Within ML-r2SCAN, Ba3MgGe2O8 (space group P-3m1, no. 164) is found to have a hole mass of 4 m_e.
Within ML-r2SCAN, averaged at 300 K, over all directions, CaSc4Al6O16 (space group C2/m) is found to have a mean hole mass of 3 mₑ.
C10H10B2N4 (space group P2_1/m, no. 11) was studied in ML-r2SCAN+rVV10, where its hole mass equals 4 m_e.
CuZnScSe3 (space group Cmcm, no. 63) was studied in ML-r2SCAN, where its hole mass equals 0.6 m_e.
Sr4Sn11NbO16 (space group P-1, no. 2) was studied in ML-r2SCAN, where its hole mass equals 8 m_e.
Within ML-r2SCAN, Li3U3Ta2NbO18 (space group P2_1/c, no. 14) is found to have a hole mass of 4 m_e.
Within ML-r2SCAN, CaTiO3 (space group R-3, no. 148) is found to have a hole mass of 4 m_e.
SrNd2CuO5 (space group P4/mbm, no. 127) was studied in ML-r2SCAN, where its hole mass equals 6 m_e.
Within ML-r2SCAN+rVV10, C16H14N2O4Cd (space group P-1) is found to have a hole mass of 9 m_e.
Mo(SbF6)F (space group P21/c) was studied in ML-r2SCAN+rVV10, where its hole mass equals 10 m_e.
SrHf4N6 (space group Cmcm, no. 63) was studied in ML-r2SCAN, where its hole mass equals 1.3 m_e.
Within ML-r2SCAN, La2NiPtC6N9 (space group P1, no. 1) is found to have a hole mass of 4 m_e.
Rb3BiSb2Te6 (space group C2/m, no. 12) was studied in ML-r2SCAN+rVV10, where its hole mass equals 1.0 m_e.
MgSn2Br6 (space group C2/m) was studied in ML-r2SCAN+rVV10, where its hole mass equals 1.3 m_e.
Within ML-r2SCAN+U, SrLa2CoO6 (space group Cmc2_1, no. 36) is found to have a hole mass of 7 m_e.
Within ML-r2SCAN+rVV10, MgO2Cl2 (space group C2/m) is found to have a hole mass of 8 m_e.
Ba3Ti2Cu2O9 (space group C2, no. 5) was studied in ML-r2SCAN+rVV10, where its hole mass equals 1.9 m_e.
RbTlGa2Cl8 (space group R-3, no. 148) was studied in ML-r2SCAN+rVV10, where its hole mass equals 7 m_e.
Within ML-r2SCAN, RbK3As2O5 (space group Cm, no. 8) is found to have a hole mass of 5 m_e.
KHfS2F (space group P2_1/m, no. 11) was studied in ML-r2SCAN, where its hole mass equals 0.9 m_e.
Within ML-r2SCAN+U, Li2BaNiO4 (space group C2/c, no. 15) is found to have a hole mass of 4 m_e.
Ca7MgZn2Fe14O48 (space group P-31m, no. 162) was studied in ML-r2SCAN, where its hole mass equals 7 m_e.
Within ML-r2SCAN+rVV10, NpH8N14O6 (space group C2/m, no. 12) is found to have a hole mass of 14 m_e.
CsBi2PaSe6 (space group P-1) was studied in ML-r2SCAN+rVV10, where its hole mass equals 1.3 m_e.